ML-r²SCAN predicts that the (103) surface of SrMnPt6Al2 in I4/mmm has a surface energy of 1.41 J/m2.
ML-r2SCAN+rVV10 gives the (001) surface of CI3Br in C2/m a surface energy of 0.12 J/m2.
ML-r²SCAN gives a (110)-oriented surface of AlRe3Mo10 in #123 a surface energy of 2.93 J/m2.
ML-r2SCAN+rVV10 gives the (112) surface of Ac2C2N in I41/amd a surface energy of 0.84 J/m2.
ML-r2SCAN+rVV10 predicts that a (001)-oriented surface of CuS in #129 has a surface energy of 0.29 J/m2.
ML-r²SCAN gives a (0001)-oriented surface of Zr3Y2Gd2O12 in #190 a surface energy of 0.97 J/m2.
ML-r2SCAN+rVV10 predicts that a (010)-oriented surface of ScYSr2Te5 in #36 has a surface energy of 0.57 J/m2.
ML-r2SCAN+U gives a (10-12)-oriented surface of PtFeAsO6 in #163 a surface energy of 1.16 J/m2.
ML-r²SCAN predicts that a (001)-oriented surface of CrTbB4 in #55 has a surface energy of 2.94 J/m2.
ML-r²SCAN predicts that a (100)-oriented surface of In7Mg5RbAs2 in #119 has a surface energy of 0.46 J/m2.
ML-r²SCAN predicts that a (01-1)-oriented surface of KGa4O4H3F8 in #1 has a surface energy of 0.62 J/m2.
ML-r²SCAN gives a (111)-oriented surface of BC8 C a surface energy of 2.00 J/m2.